formula; symmetry; case; theory; remark; result
Sr2Y2Se5; Pnnm; -; ML-r2SCAN+rVV10; -; isotopically pure average lattice thermal conductivity at room temperature (r2SCAN, BTE) 2.14 W/m·K
Pd5 Pt11 Sb2 (011) surface; Immm, #71; -; ML-DFT-r2SCAN; -; Ead of H using r²SCAN -0.65 eV
amorphous Si79Sr21 oxide; -; -; ML-DFT-r2SCAN; a learned potential made the glass; energy of formation -3.00 eV atom⁻¹
YMgScS4; Imma; Mg on S's site; ML-DFT-HSE06; further charges may be stable; (0/1-) level relative to the valence band maximum 2.93 eV
Ba30.4Y15.7O53.9 glass; -; -; ML-r2SCAN+rVV10; a learned potential made the glass; volumetric mass density 5.30 g/cm³
Se4 Y3; C2/m, #12; -; ML-DFT-r2SCAN; -; estimated energy gap 0.00 eV
Rb2P3 (111) (Fmmm)/strontium metavanadate (100) (Pnma) interface; -; -; ML-r2SCAN+rVV10 with HSE06 band edges; -; valence band discontinuity ΔEv (positive if higher in Rb2P3) 3.49 eV
tin (100)/MoSi-terminated trimolybdenum silicide (001) (A15 structure); -; -; ML-r2SCAN+rVV10; this method failed a lab check; separation work 2.41 J m⁻²
LaIrC2; P41; -; ML-DFT-r2SCAN; -; estimated energy gap 0.00 eV
Ge2 O3 S1; Ima2, #46; -; ML-DFT-r2SCAN; -; ε∞ (r2SCAN) 3.13
ordered MgTe0.5S0.5 (112) surface; P-4m2, #115; -; an ML model of the study of adsorption in HSE06+D4 (starting from r2SCAN+rVV10's structures); -; HSE06+D4 adsorption energy of hydrogen 1.62 eV
Ag1 P1 Pt1 S2 (203) surface; Cmc2_1, #36; from the bulk band edges; ML-r2SCAN+rVV10; -; E_vac − E_VBM 5.45 eV